ML-r2SCAN with HSE06 band edges predicts that a F atom occupying a S lattice site (F_S) in AlGaCu2Te2S2 [C2, no. 5] (in the growth environment that most promotes this defect) (remark: further charges may be stable) has a formation energy at the VBM for charge state +1 of 1.1 eV. ML-r2SCAN+rVV10 with HSE06 band edges predicts that H vacancy in Y2Ta6Nb4Bi3H5O30 [Cc] (in the growth that favours it most) (remark: further charges may be stable) has a formation energy at the VBM for charge state +1 of 0.3 eV. ML-r2SCAN+rVV10 with HSE06 band edges predicts that a Sn atom occupying an In lattice site (Sn_In) in indium phosphide (InP) [F-43m, no. 216] (in the growth environment that most promotes this defect) (remark: further charges may be stable) has a formation energy at the VBM for charge state +1 of -0.8 eV. ML-r2SCAN with HSE06 band edges predicts that Hg vacancy in Ag2HgSiSe4 [I-42m] (in the growth that favours it most) (remark: further charges may be stable) has a formation energy at the VBM for charge state +1 of 1.7 eV. ML-r2SCAN+rVV10 with HSE06 band edges gives a P-on-Al antisite defect (P_Al) in aluminum indium bismuth phosphide (Al4In3BiP8) [P1, no. 1] (in the growth environment that most promotes this defect) (remark: further charges may be stable) a formation energy at the VBM for charge state +1 of 1.1 eV. ML-r2SCAN with HSE06 band edges predicts that a Sr-on-Mg antisite defect (Sr_Mg) in strontium magnesium titanium nitride (SrMg3TiN4) [I41/a, no. 88] (in the growth environment that most promotes this defect) (remark: further charges may be stable) has a formation energy at the VBM for charge state +1 of 0.8 eV. ML-r2SCAN with HSE06 band edges gives Hf vacancy in Ba4Hf3O10 [I4/mmm] (in the growth that favours it most) (remark: further charges may be stable) a formation energy at the VBM for charge state +1 of 5.0 eV. ML-r2SCAN with HSE06 band edges predicts that La on Sn's site in Sr5Sn2P6 [Pbam] (in the growth that favours it most) (remark: further charges may be stable) has a formation energy at the VBM for charge state +1 of 1.7 eV. ML-r2SCAN with HSE06 band edges gives the H interstitial (H_i) in rubidium hafnium fluoride (RbHfF5) [Cmce, no. 64] (in the growth environment that most promotes this defect) (remark: further charges may be stable) a formation energy at the VBM for charge state +1 of -3.5 eV. ML-r2SCAN with HSE06 band edges predicts that the H interstitial (H_i) in Si8Sn5Sb3Rh3 [P213, no. 198] (in the growth environment that most promotes this defect) (remark: further charges may be stable) has a formation energy at the VBM for charge state +1 of 0.9 eV. ML-r2SCAN with HSE06 band edges predicts that the H interstitial (H_i) in silver magnesium tin selenide (Ag2MgSnSe4) [I-42m, no. 121] (in the growth environment that most promotes this defect) (remark: further charges may be stable) has a formation energy at the VBM for charge state +1 of 0.8 eV. ML-r2SCAN with HSE06 band edges gives interstitial Ho in CaHo2S4 [Pnma] (in the growth that favours it most) (remark: further charges may be stable) a formation energy at the VBM for charge state +1 of 1.4 eV.